# A fitted model's guesses for known or invented materials (not first-principles results)

We ran ML-r2SCAN with HSE06 band edges on AlGaN2(000-1) covered by ScPd2Ga (remark: this method failed a lab check) and found that its p-SBH is 2.6 eV. When Ti4C2SbTe [P-6m2] is calculated with ML-r2SCAN, the volume-normalized absorption cross section of a small nanosphere in water (400–700 nm) is 17 μm²/μm³. When Li2Cu2Si4O11 [P-1] (at 300 K) is calculated with ML-r2SCAN, the frequency at which the normalised accumulated lattice thermal conductivity reaches 90% is 308 cm-1. When AlSb2Se4 [Imma] is calculated with ML-r2SCAN+rVV10, the reflectance at 550 nm is 44 %. When Sc6Zn18Ga3Cu2Ag [P-43m] is calculated with ML-r2SCAN, the solar energy absorption of an opaque layer is 36 %. When the GdErO3 (10-10) surface [P63/mmc] is calculated with ML-r2SCAN, the mean in-plane tensile surface stress is 1.1 N/m. We ran ML-r2SCAN on TiReNi6 [P-6m2] and found that its Im ε_inter at ħω = 3 eV is 24. When Ga6Fe15Pd3C2 [I4/mcm] is calculated with ML-r2SCAN, the largest atom-resolved magnetic moment is 2.8 Bohr magnetons.